Machine-learning estimates, not calculations

Calculations on Na migration by the vacancy mechanism in La2O3 (P-3m1) (hexagonal, on La's site, paired with a vacancy of La, charge -5) with ML-estimated HSE06 yield a migration barrier of 1.66 eV.